Estimated by a model fitted to DFT

1. Mo(110)/K₂PdCl₆(110) junction: ML-predicted r²SCAN+rVV10 (remark: this method failed a lab check: work of separation) work of separation 2.15 J/m²
2. Hf₅Te₄(110)/NbSe₂(0001) junction: ML-predicted r²SCAN+rVV10 work of separation 0.97 J/m²
3. Co₂Si(101)/TiSi₂(010) [Cmcm] junction: ML-predicted r²SCAN+rVV10 work of separation 4.75 J/m²
4. R-3m RbYS2(10-11) on P-3m1 MgAl2C2(10-11): ML-predicted r²SCAN+rVV10 work of separation 0.59 J/m²
5. Ta₃AlC₂(0001)/TlSbTe₂(0001) junction: ML-predicted r²SCAN+rVV10 (remark: this method failed a lab check: work of separation) work of separation 1.25 J/m²
6. IrGe(001)/HfSi(210) junction: ML-predicted r²SCAN+rVV10 work of separation 2.73 J/m²
7. ScAl₃(100)/AgIn₅Se₈(001) junction: ML-predicted r²SCAN+rVV10 (remark: this method failed a lab check: work of separation) work of separation 1.24 J/m²
8. Pd₁₃Te₃(111)/CaAg(010) junction: ML-predicted r²SCAN+rVV10 work of separation 2.9 J/m²
9. AlN(0001)B/NiCl₂(0001) junction: ML-predicted r²SCAN+rVV10 work of separation 0.5 J/m²
10. YH₂(110)/Cu₃Au(100) junction: ML-predicted r²SCAN+rVV10 work of separation 1.96 J/m²
11. Co₂MnGa(110)/InSb(110) junction: ML-predicted r²SCAN+rVV10 (remark: this method failed a lab check: work of separation) work of separation 1.77 J/m²
12. Fd-3m LaRu2(100) on P6/mmm ScB2(11-20): ML-predicted r²SCAN+rVV10 work of separation 4.21 J/m²
13. P42/mnm Ti2N(111) on Pmmm KAuO2(011): ML-predicted r²SCAN+rVV10 (remark: this method failed a lab check: work of separation) work of separation 5.18 J/m²
14. Ca₃V₂O₈(100)/KAgO(110) junction: ML-predicted r²SCAN+rVV10 work of separation 0.8 J/m²
15. HfSe₂(0001)/MgPSe₃(0001) junction: ML-predicted r²SCAN+rVV10 work of separation 0.28 J/m²
16. Cmcm Hf3AlN(010) on P4/nmm Ta2Se(001): ML-predicted r²SCAN+rVV10 work of separation 2.05 J/m²
17. Pm-3n Nb3Te(100) on Pm-3n Nb3Ge(100): ML-predicted r²SCAN+rVV10 work of separation 4.79 J/m²
18. BaGeO₃(001)/Ta₂O₅(100) junction: ML-predicted r²SCAN+rVV10 work of separation 0.89 J/m²
19. Ni₂Si(001)/Ta₃Al₂C(110) junction: ML-predicted r²SCAN+rVV10 work of separation 4.52 J/m²
20. Fm-3m GeTe(110) on I-42d CuAlS2(110): ML-predicted r²SCAN+rVV10 work of separation 0.5 J/m²
21. Nb₅Si₃(110)/ZrS₃(001) junction: ML-predicted r²SCAN+rVV10 (remark: this method failed a lab check: work of separation) work of separation 3.11 J/m²
22. TaAs(001)/GaSb(100) junction: ML-predicted r²SCAN+rVV10 (remark: this method failed a lab check: work of separation) work of separation 3.04 J/m²
23. RbI(110)/cubic ZrO₂(110) junction: ML-predicted r²SCAN+rVV10 work of separation 0.5 J/m²
24. Au(100)/HgCdO₂(11-1) junction: ML-predicted r²SCAN+rVV10 (remark: this method failed a lab check: work of separation) work of separation 1.24 J/m²